Estimates for ideal, clean interfaces

Calculations on Sc(0001) deposited on LaB₆(111) with surrogate r2SCAN+rVV10 (remark: this method has passed no lab check, and failed one on pairs that react) yield an interface separation energy of 2.81 J/m2.
With surrogate r2SCAN+rVV10, we obtain for NbIr(101) on a TiSi₂(111) [Fddd] substrate a work of separation per unit area of 3.74 J/m2.